According to ML-DFT (r2SCAN), rhombohedral InN₄Y₃ (R3̄m) has a crystal binding energy relative to isolated atoms of 5.70 eV/atom.
At the ML-DFT (r2SCAN) level, ScUN3 (P21/m) shows an electronic polarizability of 12.7 Å³ per formula unit.